Machine-learning estimates, not calculations

α-Al2O3 in R-3c, Ca on Al's site next to interstitial N
functional: ML-predicted HSE06
binding energy of the pair in charge state +3: 0.68 eV

monoclinic HfO2, nearest-neighbour pair of one Na atom in an interstitial position and Sr at a site normally held by Hf
functional: surrogate HSE06
binding energy (positive if they attract) (Sr_Hf(0) + Na_i(+1) → Sr_Hf–Na_i(+1)): 0.34 eV

diamond cubic Si in Fd-3m, nearest-neighbour pair of Sb substituting for Si and Pd occupying one Si site
functional: estimated HSE06
binding energy (attraction positive) for Pd_Si(0) + Sb_Si(+1) → Pd_Si–Sb_Si(+1): 0.23 eV

monoclinic ZrO2, nearest-neighbour configuration of Zn occupying one Zr site and S substituting for O
functional: estimated HSE06
energy lowering upon pairing, S_O(+4) + Zn_Zr(-2) → S_O–Zn_Zr(+2): 3.73 eV